Machine-learning estimates, not calculations

surrogate r2SCAN+rVV10 predicts that the CoAl(110)/Pd<sub>2</sub>Si(10−11) interface (remark: this method has passed no lab check, and failed one on pairs that react) has an interface separation energy of 3.1 J m⁻².
surrogate r2SCAN+rVV10 predicts that body-centered cubic Mo(100) on tetragonal SrNb<sub>4</sub>O<sub>6</sub>(001) has a work of separation per unit area of 2.29 J m⁻².